Machine-learning estimates, not calculations

formula & method & remark & work of separation [J/m²] \\
\hline
rocksaline MgMoN2(0001) with a hexagonal TiB2(0001) overlayer & surrogate r2SCAN+rVV10 & this method failed a lab check: work of separation & 3.1 \\